Machine-learning estimates, not calculations

## Ni₃N (101̄1) [P6₃22]/Rb₂HgO₂ (001) [I4/mmm] junction
ML-predicted r2SCAN+rVV10 results
remark: this method failed a lab check: work of separation
work of separation: 0.5 J m⁻²

## Sr (001)/SnO₂ (100) stack
ML-predicted r2SCAN+rVV10 results
remark: this method failed a lab check: a work of adhesion's change between two substrates
work of separation: 2.3 J m⁻²